Task: estimate the ML-r²SCAN result for a neutral vacant sulfur site in BaZnMo$_6$S$_8$ in P1, No. 1 (S-rich).
Answer: E$_f$ 3.27 eV